Q: What does ML-r2SCAN+rVV10 give for monoclinic NdSe2(100)/cubic SrS(100) (remark: this method failed a lab check)?
A: The work of separation is 0.5 J m-2.

Task: estimate the ML-r2SCAN+rVV10 result for body-centered cubic V(110)/cubic Mg2Ge(111) (remark: this method failed a lab check).
Answer: work of separation 2.0 J m-2